| crystal | symmetry | system | functional | result |
|---|---|---|---|---|
| ZnAgCa2 | Amm2 | - | ML-r2SCAN | cohesive energy 2.36 eV/atom |
| Ca12Sb10CN | P6_3/mmc | - | ML-r2SCAN | Poisson ratio 0.246 |
| TiSn3S8 | R-3m | - | ML-r2SCAN+rVV10 | electron mass (in the ab plane) 0.52 m_e |
| CaBaSi | P4/nmm | - | ML-r2SCAN shifted to the HSE06 gap | refractive index at 589 nm 4.02 |
| CuIn3O10 | P-6 | - | ML-r2SCAN+rVV10 shifted to the HSE06 gap | birefringence at 589 nm 0.25 |
| BiPd2Sc | Fm-3m | - | ML-r2SCAN | resistivity times mean free path 21.0 ×10⁻¹⁶ Ω m² |
| Ag6W3O20Pt4 | C2/c | - | ML-r2SCAN | distance to the next conduction band 0.03 eV |
| Ti4Pr2O11 | C2/m | (40-3) surface plane | ML-r2SCAN | tensile surface stress averaged over directions 1.39 N/m |